* orthorhombic KO₂₄Pd₆Ti₈ (space group #47): ML-HSE06 predicted E_gap 0.00 eV
* rhombohedral Ag₂Nb₄O₁₁ (space group #167): ML-GW (G₀W₀@r2SCAN) predicted E_gap 3.40 eV
* orthorhombic Br₂F₂Mo (space group #64): ML-HSE06 predicted E_gap 1.11 eV
* monoclinic La₂OSn (space group #15): ML-HSEsol predicted E_gap 0.00 eV
* Cs2Ag2GeS4 (space group Fddd): ML-DD-r2SCANH with spin-orbit coupling predicted E_gap 3.90 eV
* orthorhombic C₂O₇Ti₇ (space group #62): ML-HSE06 predicted E_gap 0.00 eV
* monoclinic CaO₁₂Sn₂SrTe₂ (space group #4): ML-HSE06 predicted E_gap 3.59 eV
* triclinic O₅₆P₁₆RuW₇ (space group #1): ML-HSE06 predicted E_gap 1.30 eV
* monoclinic Cr₃Mg₁₀O₂₂Sc₂ (space group #8): ML-DD-RSH-CAM with spin-orbit coupling predicted E_gap 3.48 eV
* triclinic Br₁₀Fe₁₆H₂₂O₁₀ (space group #2): ML-HSE06 predicted E_gap 2.63 eV
* Tm(HNO2)3 (space group R3m): ML-HSE06 (remark: 4f levels left out) predicted E_gap 4.52 eV
* LiGaCr4S8 (space group F-43m): ML-HSE06 predicted E_gap 1.96 eV
* orthorhombic INZn₂ (space group #61): ML-DD-RSH-CAM with spin-orbit coupling predicted E_gap 3.44 eV
* orthorhombic Mo₂O₁₃Re₂ (space group #36): ML-HSE06 predicted E_gap 3.23 eV
* monoclinic BeF₂S₃W (space group #11): ML-HSE06 predicted E_gap 1.73 eV
* monoclinic C₄H₁₄CdCl₂N₂O₅S (space group #4): ML-HSE06 predicted E_gap 6.02 eV
* tetragonal FFeSb₂ (space group #139): ML-HSE06 predicted E_gap 0.00 eV
* tetragonal Ca₃Mg₁₃N₁₃Na₃Ti (space group #84): ML-HSE06 predicted E_gap 2.97 eV
* monoclinic BCuF₆ (space group #12): ML-HSE06 predicted E_gap 3.19 eV
* orthorhombic CaO₆Sn₃ (space group #71): ML-HSE06 predicted E_gap 1.59 eV
* CsTlMg2S4 (space group I222): ML-HSE06 predicted E_gap 2.92 eV
* triclinic Ba₃O₂₈RaV₈Zn₄ (space group #2): ML-HSE06 predicted E_gap 4.72 eV
* tetragonal Ag₆Sn₂Sr (space group #123): ML-HSE06 predicted E_gap 0.00 eV
* TlTbS2 (space group R-3m): ML-HSE06+D3 (remark: 4f levels left out) predicted E_gap 2.06 eV